formula & space group & theory & ionization energy [eV] \\
\hline
Pb$_{2}$Ge$_{3}$O$_{6}$(WO$_{3}$)$_{2}$(110) slab & P2$_{1}$3, cubic & ML-r2SCAN meta-GGA & 6.0 \\
Y$_{2}$Hf$_{3}$O$_{7}$Se$_{2}$(100) slab & Cmc2$_{1}$, orthorhombic & ML-r2SCAN meta-GGA & 6.4 \\